Q: What does ML-DFT-r2SCAN give for hexagonal C3 Mg1 Nb6 S6 [P6mm, #183]?
A: The plasma frequency is 2.54 eV.

Task: estimate the ML-DFT-r2SCAN result for a (10-11)-oriented hexagonal Ca1 In2 P2 surface [P6₃/mmc, #194].
Answer: adsorption energy of C by r2SCAN 3.95 eV

Task: estimate the ML-DFT-r2SCAN result for trigonal Ba2 C2 Rh1 [P-3m1, #164].
Answer: plasma frequency 3.26 eV

Task: estimate the ML-G0W0 with spin-orbit coupling result for monoclinic Ge2 Mn1 Na4 Se6 [C2, #5].
Answer: predicted band gap 2.92 eV